Estimated by a model fitted to DFT

We ran ML-estimated HSE06 on a nearest-neighbor Beᵢ–Oᵢ pair in alpha-Al₂O₃ and found that its pairing energy (energy released on pairing) for (Beᵢ–Oᵢ) (q = +2) from Beᵢ (q = +2) + Oᵢ (q = 0) is 0.43 eV.

When Ge on Ga's site next to a vacancy of Ga in zinc-blende GaP in F-43m is calculated with ML-estimated HSE06, the pairing energy (energy released on pairing) for (Ge_Ga–V_Ga) (q = +1) from Ge_Ga (q = +1) + V_Ga (q = 0) is 0.1 eV.

We ran ML-predicted r²SCAN on vanadium migration by the interstitial mechanism in LaAlO3 in R-3c (rhombohedral, charge +1) and found that its migration barrier is 1.63 eV.

When Cu on Ti's site next to a vacancy of Ti in rutile TiO2 in P42/mnm is calculated with surrogate HSE06, the pairing energy (energy released on pairing) for (Cu_Ti–V_Ti) (q = -5) from Cu_Ti (q = -1) + V_Ti (q = -4) is 0.21 eV.

We ran ML-predicted HSE06 on F on O's site next to interstitial Ni in monoclinic HfO2 in P21/c and found that its pairing energy (energy released on pairing) for Fermi energy at mid-gap is -0.18 eV.

When Sb migration by the interstitial mechanism in ZnSe in F-43m (zinc-blende, charge +3) is calculated with ML-predicted r²SCAN, the migration barrier is 1.16 eV.

We ran ML-estimated HSE06 on a nearest-neighbor Co_C–Sb_C pair in cubic diamond (C) (remark: shallow levels aren't counted) and found that its (+2/+1) double donor level above the valence band is 0.62 eV.

When a nearest-neighbor Zn_La–Zr_La pair in hexagonal La₂O₃ in P3̄m1 is calculated with ML-predicted HSE06 (remark: shallow levels aren't counted), the (-2/-3) triple acceptor level above the valence band is 4.97 eV.

When a nearest-neighbor Be_Sc–Ga_Sc pair in C-type Sc₂O₃ is calculated with ML-estimated HSE06 (remark: shallow levels aren't counted), the (-1/-3) transition level above the valence band is 5.36 eV.

We ran ML-HSE06 on a nearest-neighbor Nb_Mg–Sc_Mg pair in MgO in Fm3̄m and found that its pairing energy (energy released on pairing) for (Nb_Mg–Sc_Mg) (q = +2) from Nb_Mg (q = +1) + Sc_Mg (q = +1) is -0.29 eV.

When Al on Si's site next to Sn on C's site in 3C-SiC in F-43m is calculated with ML-HSE06, the pairing energy (energy released on pairing) for Fermi energy at mid-gap is 0.43 eV.

We ran ML-predicted HSE06 on interstitial Nb diffusion in zircon-type ZrSiO₄ (q = +2) and found that its migration barrier is 0.62 eV.

When a nearest-neighbor Sr_Al–V_As pair in zinc-blende AlAs is calculated with ML-estimated HSE06, the pairing energy (energy released on pairing) for (Sr_Al–V_As) (q = 0) from Sr_Al (q = -1) + V_As (q = +1) is 1.84 eV.

When a nearest-neighbor Cl_O–P_O pair in rutile SnO₂ in P4₂/mnm is calculated with ML-predicted HSE06 (remark: shallow levels aren't counted), the (+1/0) donor level above the valence band is 1.84 eV.

When interstitial Ga diffusion in β-Si₃N₄ (q = +3) is calculated with ML-r²SCAN, the migration barrier is 0.1 eV.

We ran estimated HSE06 on a nearest-neighbor Sc_Zr–V_Zr pair in monoclinic ZrO₂ in P2₁/c and found that its pairing energy (energy released on pairing) for (Sc_Zr–V_Zr) (q = -1) from Sc_Zr (q = -1) + V_Zr (q = 0) is 0.22 eV.

We ran surrogate r²SCAN on interstitial I diffusion in wurtzite AlN (q = +1) and found that its migration barrier is 1.55 eV.

When the Be–vacancy pair moving on the Nb sublattice in bcc Nb is calculated with surrogate r²SCAN, the migration barrier is 1 eV.

When a nearest-neighbor F_O–Mnᵢ pair in sinoite (Si₂N₂O) is calculated with ML-estimated HSE06 (remark: shallow levels aren't counted), the (+1/0) donor level above the valence band is 3.14 eV.

When B on Ga's site next to K on Zn's site in InGaZnO4 in P2/m (an ordered alloy) is calculated with estimated HSE06 (remark: shallow levels aren't counted), the (+2/+1) double donor level above the valence band is 0.03 eV.

When a nearest-neighbor Ta_Ge–Liᵢ pair in rutile GeO₂ is calculated with ML-HSE06, the pairing energy (energy released on pairing) for neutral defects is -0.28 eV.

We ran ML-HSE06 on C on Si's site next to interstitial vanadium (V, which isn't a vacancy) in diamond cubic Si in Fd-3m and found that its pairing energy (energy released on pairing) for (C_Si–vanadiumᵢ) (q = +1) from C_Si (q = 0) + vanadiumᵢ (q = +1) is 0.08 eV.

We ran ML-HSE06 on a nearest-neighbor Bi_Ge–Te_Ge pair in Ge-I and found that its pairing energy (energy released on pairing) for Fermi energy at the conduction band edge is 0.33 eV.

When the As–vacancy pair moving on the Ta sublattice in WC-type TaN is calculated with surrogate r²SCAN, the migration barrier is 3.36 eV.

We ran ML-HSE06 on a nearest-neighbor Ba_B–Sb_B pair in h-BN in P6₃/mmc and found that its pairing energy (energy released on pairing) for (Ba_B–Sb_B) (q = +2) from Ba_B (q = 0) + Sb_B (q = +2) is 1.15 eV.

We ran ML-estimated HSE06 on interstitial Ru diffusion in zinc-blende BAs (q = 0) and found that its migration barrier is 1.85 eV.

We ran estimated HSE06 on a nearest-neighbor Ba_Ga–Hf_Ga pair in monoclinic Ga₂O₃ and found that its pairing energy (energy released on pairing) for (Ba_Ga–Hf_Ga) (q = +1) from Ba_Ga (q = 0) + Hf_Ga (q = +1) is 0.25 eV.

We ran estimated HSE06 on a nearest-neighbor C_Ga–Mo_Ga pair in cubic GaAs and found that its pairing energy (energy released on pairing) for neutral defects is 0.64 eV.

When interstitial vanadium diffusion in rhombohedral YOF (q = +1) is calculated with estimated r²SCAN, the migration barrier is 1.54 eV.

We ran estimated HSE06 on a nearest-neighbor Al_Si–Hᵢ pair in α-quartz SiO₂ (remark: shallow levels aren't counted) and found that its (0/-2) transition level above the valence band is 6.41 eV.

When a nearest-neighbor B_In–F_P pair in zinc-blende InP in F4̄3m is calculated with ML-predicted HSE06, the pairing energy (energy released on pairing) for (B_In–F_P) (q = +2) from B_In (q = 0) + F_P (q = +2) is 0.69 eV.

We ran ML-predicted HSE06 on a nearest-neighbor Ba_Hf–Zn_Zr pair in ordered Hf₀.₅Zr₀.₅O₂ in Pc (an ordered alloy) and found that its pairing energy (energy released on pairing) for (Ba_Hf–Zn_Zr) (q = -1) from Ba_Hf (q = 0) + Zn_Zr (q = -1) is 1.45 eV.